Machine-learning estimates, not calculations

alpha-quartz silicon(IV) oxide (P3$_2$21, no. 154), Si-site Zn adjacent to Si-site Hf (Zn$_{Si}$–Hf$_{Si}$) / surrogate HSE06 (remark: shallow levels aren't counted) / trap level E$_t$ − E$_v$ (+1/0) 0.12 eV
alpha-aluminum(III) oxide, Al-site C adjacent to Al-site Be (C$_{Al}$–Be$_{Al}$) / surrogate HSE06 (remark: shallow levels aren't counted) / trap level E$_t$ − E$_v$ (-5/-6) 7.82 eV
diamond cubic elemental silicon (Fd-3m, no. 227), Mn at an interstitial site adjacent to a single vacancy (Mn$_{i}$–V$_{Si}$) / estimated HSE06 (remark: shallow levels aren't counted) / trap level E$_t$ − E$_v$ (0/-1) 0.89 eV
m-zirconium(IV) oxide, O-site N adjacent to O-site As (N$_{O}$–As$_{O}$) / ML-estimated HSE06 (remark: shallow levels aren't counted) / trap level E$_t$ − E$_v$ (+1/0) 2.77 eV